Estimates, from a fitted model

Columns: ML-estimated volume per atom [Å³]; ML-estimated highest phonon frequency [meV]; ML-estimated formation enthalpy [eV/atom]; ML-estimated shear modulus [gigapascals]; ML-estimated Debye characteristic temperature [kelvin]
MnH₁₀C₃SN₂Cl₂ | 11.39 349 -0.40 8.7 286
Mo₀.₈₉Nb₀.₁₁Se₂ | 20.1 44.3 -0.78 32.3 252
La(SeO₄)Cl | 16.87 106 -2.1 26.1 305
Ni₂InW | 13.94 26.7 -0.05 58 246
K₂EuPSO₈ | 14.56 150 -2.6 25.2 337
AgBr₃Ga | 29.5 33.9 -0.9 6.6 127
Ca0.3Gd1.7CoO4 | 12.58 84.9 -3.0 66 404
RbNa₂N₁₇ | 14.82 275 0.25 10.7 282